Estimates for ideal, clean interfaces

| Formula | Theory | Remark | Ideal work of separation [J m-2] |
|---|---|---|---|
| cubic InP (111)B covered by tetragonal LaOF (101) | surrogate r²SCAN+rVV10 | - | 0.73 |
| scheelite-type ZrGeO$_4$ (112) covered by tetragonal Mn$_2$Au (001) | surrogate r²SCAN+rVV10 | this method failed a lab check: work of separation | 2.23 |
| tetragonal SnO (001) covered by cubic PtSn$_2$ (110) | surrogate r²SCAN+rVV10 | this method failed a lab check: work of separation | 0.45 |
| tetragonal Nb$_4$O$_5$ (201) covered by hexagonal Pt$_2$Si$_3$ (0001) | surrogate r²SCAN+rVV10 | - | 1.97 |
| monoclinic Ir$_4$Si$_5$ (001) covered by C15 NdMg$_2$ (111) | surrogate r²SCAN+rVV10 | - | 3.25 |
| Ir (111)/calcite-structured MgCO$_3$ (10$\bar{1}$4) | surrogate r²SCAN+rVV10 | this method failed a lab check: a work of adhesion's change between two substrates | 0.59 |
| cubic NdSe (100) covered by cubic NbC (100) | surrogate r²SCAN+rVV10 | - | 1.35 |
| Imma BaAg2(011) on I41md TaAs(001) | surrogate r²SCAN+rVV10 | - | 1.8 |
| zinc-blende ZnTe (110) covered by matlockite-type PbBrF (001) | surrogate r²SCAN+rVV10 | - | 0.25 |
| hexagonal NbB$_2$ (11$\bar{2}$0) covered by hexagonal Ti$_3$Se$_4$ (10$\bar{1}$0) | surrogate r²SCAN+rVV10 | - | 1.97 |
| rhombohedral Ge$_4$As$_2$Te$_7$ (0001) covered by orthorhombic Y$_4$C$_5$ (100) | surrogate r²SCAN+rVV10 | this method failed a lab check: work of separation | 1.18 |
| cubic Rb$_2$S (110) covered by cubic KMgF$_3$ (110) | surrogate r²SCAN+rVV10 | - | 0.58 |
| α-Li$_3$N (10$\bar{1}$0) covered by cubic Si (110) | surrogate r²SCAN+rVV10 | - | 1.82 |
| cubic BaO (100) covered by rutile RuO$_2$ (110) | surrogate r²SCAN+rVV10 | this method failed a lab check: work of separation | 0.96 |
| Y (0001)/C49-structured HfSi$_2$ (111) | surrogate r²SCAN+rVV10 | this method has passed no lab check, and failed one on pairs that react | 3.17 |
| P63/mmc Mo2GaC(0001) on P-62m SrP(10-10) | surrogate r²SCAN+rVV10 | this method failed a lab check: work of separation | 2.96 |
| rhombohedral B (01$\bar{1}$2) covered by cubic MgTe$_2$ (100) | surrogate r²SCAN+rVV10 | - | 2.04 |
| hexagonal Ti (0001) covered by tetragonal SrGa$_4$ (112) | surrogate r²SCAN+rVV10 | - | 2.78 |
| trigonal MgI$_2$ (01$\bar{1}$1) covered by cubic LaMg (100) | surrogate r²SCAN+rVV10 | this method failed a lab check: work of separation | 0.81 |
| β-Lu$_2$Si$_2$O$_7$ (110) covered by cubic C (100) | surrogate r²SCAN+rVV10 | - | 1.19 |
| layered antiperovskite Na$_4$OI$_2$ (001) covered by antifluorite Ir$_2$P (111) | surrogate r²SCAN+rVV10 | this method failed a lab check: work of separation | 0.49 |
| bcc Cr (110) covered by hexagonal Tc (10$\bar{1}$0) | surrogate r²SCAN+rVV10 | - | 4.8 |
| R-3m AgScO2(01-12) on Cmce KO(110) | surrogate r²SCAN+rVV10 | - | 0.95 |
| Fd-3m LaRh2(100) on Pnma TiSi(110) | surrogate r²SCAN+rVV10 | - | 3.42 |
| Pca21 ZrO2(110) on Cc Cu2GeS3(010) | surrogate r²SCAN+rVV10 | - | 1.3 |
| hexagonal ZrB$_2$ (11$\bar{2}$0) covered by marcasite-type NiSb$_2$ (110) | surrogate r²SCAN+rVV10 | - | 3.08 |
| fcc Cu (110) covered by trigonal TiTe$_2$ (0001) | surrogate r²SCAN+rVV10 | - | 1.3 |
| Fd-3m YRh2(110) on R-3c GaF3(01-12) | surrogate r²SCAN+rVV10 | this method failed a lab check: work of separation | 1.95 |
| tetragonal InGaAs$_2$ (100) [zincblende (110)] covered by monoclinic ZrS$_3$ (001) | surrogate r²SCAN+rVV10 | - | 0.26 |
| cubic RuGe (100) covered by tetragonal Nb$_5$Se$_4$ (100) | surrogate r²SCAN+rVV10 | this method failed a lab check: work of separation | 1.21 |
| cubic CuI (111)B covered by fcc Al (100) | surrogate r²SCAN+rVV10 | this method failed a lab check: work of separation | 0.59 |
| tetragonal Ir$_3$Si (101) covered by orthorhombic Cu$_3$Sn (100) | surrogate r²SCAN+rVV10 | - | 3.55 |